Rough figures, taken from calculations and perturbed at random

| crystal | space group | case | theory | remark | result |
|---|---|---|---|---|---|
| alpha-quartz SiO₂ | P3₂21, no. 154 | substitutional N on the O site neighboring substitutional Zr on the Si site (N_{O}–Zr_{Si}) | approximate hybrid DFT (HSE06) | - | (0/+1) thermodynamic transition level above the valence band edge 1.74 eV |
| theta-Al₂O₃ | - | substitutional Si on the Al site neighboring a vacancy on the Al sublattice (Si_{Al}–V_{Al}) | approximate hybrid DFT (HSE06) | the host may rearrange around Si_Al–v_Al(0) | E_bind (isolated defects minus complex) for (Si_{Al}–V_{Al})⁰ formed from Si_{Al}⁺¹ + V_{Al}⁻¹ 0.95 eV |
| cubic Sc₂O₃ | Ia-3, no. 206 | substitutional F on the O site neighboring a vacancy on the Sc sublattice (F_{O}–V_{Sc}) | approximate hybrid DFT (HSE06) | at or just beyond a band edge in HSE06 | (-4/-2) thermodynamic transition level below the conduction band edge 0.14 eV |
| tetragonal GeO₂ | - | substitutional As on the Ge site neighboring a vacancy on the O sublattice (As_{Ge}–V_{O}) | approximate hybrid DFT (HSE06) | - | (+1/+3) thermodynamic transition level above the valence band edge 1.39 eV |
| anatase TiO₂ | - | vacancy-mediated Zr diffusion on the Ti sublattice, net charge -4 | approximate DFT (r2SCAN) | The r2SCAN search in 96 sites also met a path whose top is at only about 2.0 eV | three-dimensional migration energy 2.68 eV |
| Si3N4 | P63/m | Zn migration by the interstitial mechanism, β-phase, charge 0 | approximate DFT (r2SCAN) | - | E_m along [0 0 1] 0.62 eV |
| monoclinic HfZrO₄ | Pc, no. 7 | substitutional C on the O site neighboring substitutional Si on the Hf site (C_{O}–Si_{Hf}), an ordered alloy | approximate hybrid DFT (HSE06) | - | E_bind (isolated defects minus complex) for neutral defects 1.85 eV |
| AlN | - | vacancy on the N sublattice neighboring H in an interstitial position (V_{N}–Hᵢ) | approximate hybrid DFT (HSE06) | - | E_bind (isolated defects minus complex) for neutral defects 3.4 eV |
| 4H-SiC | - | Cuᵢ migration, singly positive | approximate DFT (r2SCAN) | - | three-dimensional migration energy 1.86 eV |
| m-HfO₂ | - | Li in an interstitial position (Liᵢ) | approximate hybrid DFT (HSE06) | some electrons of Li_i(-1) may be the host's own | (-1/+1) thermodynamic transition level above the valence band edge 5.67 eV |
| zinc-blende GaAs | F-43m | Se on As's site next to Sn on Ga's site | approximate hybrid DFT (HSE06) | - | (0/+2) thermodynamic transition level above the valence band edge 0.88 eV |
| β-Ga₂O₃ | - | substitutional Hf on the Ga site neighboring substitutional Li on the Ga site (Hf_{Ga}–Li_{Ga}) | approximate hybrid DFT (HSE06) | - | acceptor ionization energy (-1/0) 1.06 eV |
| GaN | - | substitutional C on the Ga site neighboring substitutional Cd on the Ga site (C_{Ga}–Cd_{Ga}) | approximate hybrid DFT (HSE06) | - | E_bind (isolated defects minus complex) for (C_{Ga}–Cd_{Ga})⁰ formed from C_{Ga}⁺¹ + Cd_{Ga}⁻¹ 0.88 eV |
| cubic Y2O3 | Ia-3 | Ca on Y's site next to a vacancy of Y | approximate hybrid DFT (HSE06) | - | E_bind (isolated defects minus complex) for (Ca_{Y}–V_{Y})⁻³ formed from Ca_{Y}⁻¹ + V_{Y}⁻² -0.49 eV |
| Si | - | Au at a substitutional site neighboring B at a substitutional site (Au_{Si}–B_{Si}) | approximate hybrid DFT (HSE06) | - | (-2/-1) thermodynamic transition level above the valence band edge 1.48 eV |
| baddeleyite (ZrO₂) | - | substitutional C on the O site neighboring H in an interstitial position (C_{O}–Hᵢ) | approximate hybrid DFT (HSE06) | - | E_bind (isolated defects minus complex) for (C_{O}–Hᵢ)⁺³ formed from C_{O}⁺² + Hᵢ⁺¹ 1.18 eV |
| A-type La₂O₃ | - | substitutional N on the O site neighboring substitutional Si on the La site (N_{O}–Si_{La}) | approximate hybrid DFT (HSE06) | N_O–Si_La(+5) may not be converged | (+3/+5) thermodynamic transition level above the valence band edge 2.27 eV |
| rutile SnO₂ | P4₂/mnm, no. 136 | substitutional F on the O site neighboring substitutional N on the O site (F_{O}–N_{O}) | approximate hybrid DFT (HSE06) | F_O–N_O(+6) can rearrange into a lower defect; F_O–N_O(+6) may not be converged; the host may rearrange around F_O–N_O(+6); N_O(+5) can rearrange into a lower defect; N_O(+5) may not be converged; the host may rearrange around N_O(+5) | E_bind (isolated defects minus complex) for (F_{O}–N_{O})⁺⁶ formed from F_{O}⁺¹ + N_{O}⁺⁵ -1.12 eV |
| 2H-MoS2 | P63/mmc | F on S's site next to F on S's site | approximate hybrid DFT (HSE06) | - | acceptor ionization energy (-1/0) 1.1 eV |
| sinoite (Si₂N₂O) | - | substitutional Al on the Si site neighboring a N-on-O antisite (Al_{Si}–N_{O}) | approximate hybrid DFT (HSE06) | - | E_bind (isolated defects minus complex) for (Al_{Si}–N_{O})⁻² formed from Al_{Si}⁻¹ + N_{O}⁻¹ -2.18 eV |
| CaF2 | Fm-3m | Y on Ca's site next to interstitial F | approximate hybrid DFT (HSE06) | the host may rearrange around Y_Ca–F_i(-1) | E_bind (isolated defects minus complex) for (Y_{Ca}–Fᵢ)⁻¹ formed from Y_{Ca}⁰ + Fᵢ⁻¹ 0.69 eV |
| GaP | - | substitutional O on the P site neighboring substitutional S on the P site (O_{P}–S_{P}) | approximate hybrid DFT (HSE06) | the host may rearrange around O_P–S_P(0) | E_bind (isolated defects minus complex) for (O_{P}–S_{P})⁰ formed from O_{P}⁻¹ + S_{P}⁺¹ 0.84 eV |
| ZrSiO4 | I41/amd | N on O's site next to N on O's site | approximate hybrid DFT (HSE06) | N_O–N_O(+4) may not be converged; the host may rearrange around N_O–N_O(+4) | E_bind (isolated defects minus complex) for (N_{O}–N_{O})⁺⁴ formed from N_{O}⁺² + N_{O}⁺² 3.5 eV |
| hcp Ti | - | Bᵢ migration | approximate DFT (r2SCAN) | - | migration energy in the (0 0 1) plane 1.76 eV |
| bixbyite In2O3 | Ia-3 | C on O's site next to Sn on In's site | approximate hybrid DFT (HSE06) | - | E_bind (isolated defects minus complex) for E_F at the CBM -0.03 eV |
| zincblende ZnS | F-43m, no. 216 | vacancy on the Zn sublattice neighboring H in an interstitial position (V_{Zn}–Hᵢ) | approximate hybrid DFT (HSE06) | the host may rearrange around v_Zn–H_i(+1) | (-1/+1) thermodynamic transition level above the valence band edge 0.64 eV |
| bulk 2H-WSe₂ | - | Sᵢ migration, net charge 0 | approximate DFT (r2SCAN) | - | migration energy in the (0 0 1) plane 0.16 eV |
| Ge | - | N at a substitutional site neighboring Sb at a substitutional site (N_{Ge}–Sb_{Ge}) | approximate hybrid DFT (HSE06) | - | E_bind (isolated defects minus complex) for E_F at midgap 1.37 eV |
| tetragonal HfSiO₄ | I4₁/amd, no. 141 | substitutional Al on the Si site neighboring substitutional Ti on the Hf site (Al_{Si}–Ti_{Hf}) | approximate hybrid DFT (HSE06) | - | E_bind (isolated defects minus complex) for (Al_{Si}–Ti_{Hf})⁻³ formed from Al_{Si}⁻¹ + Ti_{Hf}⁻² -0.81 eV |
| wurtzite BeO | - | Auᵢ migration, singly negative | approximate DFT (r2SCAN) | In r2SCAN a form with the displaced host atom further from the guest, or the host further rearranged, lies up to 0.3 eV below the lowest compact form | migration energy in the (0 0 1) plane 1.31 eV |
| MgO | - | magnesium–oxygen divacancy (V_{Mg}–V_{O}) | approximate hybrid DFT (HSE06) | - | E_bind (isolated defects minus complex) for (V_{Mg}–V_{O})⁻¹ formed from V_{Mg}⁻² + V_{O}⁺¹ 1.55 eV |
| ZnO | - | substitutional N on the O site neighboring Li in an interstitial position (N_{O}–Liᵢ) | approximate hybrid DFT (HSE06) | - | E_bind (isolated defects minus complex) for neutral defects 1.81 eV |